Estimates for ideal, clean interfaces

Q: What does estimated r²SCAN+rVV10 give for Pd(111) on Nb2C(0001) (anti-CdI2 structure) (remark: this method has passed no lab check, and failed one on pairs that react)?
A: The interfacial cleavage energy is 5.4 J/m2.

Task: estimate the estimated r²SCAN+rVV10 result for Sr(001) in contact with B-ended rhenium diboride-structured ReB2(0001) (remark: this method has passed no lab check, and failed one on pairs that react).
Answer: interfacial cleavage energy 2.2 J/m2

Task: estimate the estimated r²SCAN+rVV10 result for a Pm-3m VIr3(110)/Fm-3m TiC(100) stack.
Answer: work of separation (WoS) 3.62 J/m2

Q: What does estimated r²SCAN+rVV10 give for a Pm-3m AuZn(100)/P-31m Ta2N(0001) stack?
A: The work of separation (WoS) is 3.77 J/m2.

Task: estimate the estimated r²SCAN+rVV10 result for a Fd-3m YPt2(110)/F-43m SiC(110) stack (remark: this method failed a lab check: work of separation).
Answer: work of separation (WoS) 3.42 J/m2

Q: What does estimated r²SCAN+rVV10 give for an I4/m Ti5Se4(100)/Fm-3m Ir2P(111) stack?
A: The work of separation (WoS) is 1.72 J/m2.

Q: What does estimated r²SCAN+rVV10 give for P6/mmm YGa2(11-20) on Fm-3m Pd(111)?
A: The work of separation (WoS) is 4.06 J/m2.

Task: estimate the estimated r²SCAN+rVV10 result for a R-3m PtCoO2(0001)/P63mc GaN(10-10) stack (remark: this method failed a lab check: work of separation).
Answer: work of separation (WoS) 3.65 J/m2

Q: What does estimated r²SCAN+rVV10 give for a Fd-3m LiZn(100)/Fm-3m ZrO2(111) stack (remark: this method failed a lab check: work of separation)?
A: The work of separation (WoS) is 0.95 J/m2.

Task: estimate the estimated r²SCAN+rVV10 result for a Pm-3m ZrIr3(110)/Fm-3m Rh(110) stack.
Answer: work of separation (WoS) 6.32 J/m2

Q: What does estimated r²SCAN+rVV10 give for Pmn21 Cu2MgSiS4(010) on P42/mnm GeO2(110)?
A: The work of separation (WoS) is 0.69 J/m2.

Task: estimate the estimated r²SCAN+rVV10 result for a Cmc21 K2Se3(010)/Fm-3m CdO(100) stack.
Answer: work of separation (WoS) 0.62 J/m2